Estimated by a model fitted to DFT

estimated r2SCAN+rVV10 run on TaN(11-20) [P-62m] on top of V(110) finished: ideal work of separation = 5.23 J m-2
estimated r2SCAN+rVV10 run on LaRh(010) on top of Er(0001) finished: ideal work of separation = 1.97 J m-2
estimated r2SCAN+rVV10 run on Nb2Se(001) on top of SrIn2P2(0001) (remark: this method failed a lab check: work of separation) finished: ideal work of separation = 1.1 J m-2
estimated r2SCAN+rVV10 run on Pbcn W2C(010) on Cmcm InVO4(010) (remark: this method failed a lab check: work of separation) finished: ideal work of separation = 2.62 J m-2